Machine-learning estimates for possibly hypothetical materials.

At the ML-r²SCAN+rVV10 level, the (001) surface of SnAl2Te4 in P4/nbm shows an ionization potential (IP) of 5.20 eV. According to ML-r²SCAN+rVV10, the (10-2) surface of Na2PdBr6 in P21/c has an ionization potential (IP) of 7.03 eV. At the ML-r2SCAN level, the (301) surface of SrPdP2O7 in Imma shows an ionization potential (IP) of 6.01 eV. At the ML-r2SCAN level, the (10-11) facet of W2HgSe2S2 in R-3m shows an ionization potential (IP) of 5.15 eV.